Machine-learning estimates, not calculations

α-GaN, Te occupying one N site next to the Cu-on-Ga substitution | ML-predicted HSE06 (remark: shallow levels aren't counted) | 0/-1 ionization level above the VBM 1.66 eV
silicon, Fe atom at an interstitial site beside Sn in place of one Si atom | surrogate HSE06 (remark: shallow levels aren't counted) | +1/0 charge-state transition energy above the VBM 0.79 eV